Surrogate-model predictions

## monoclinic HfO2, Cu replacing a Hf atom next to interstitial K
estimated HSE06 results
remark: shallow levels aren't counted
location of ε(+1/0) above the valence band edge: 0.6 eV

## SiC [F-43m], As_C bound to a nearest-neighbour C vacancy in charge state +1, 3C
ML-r2SCAN results
hopping barrier for long-range diffusion: 5.35 eV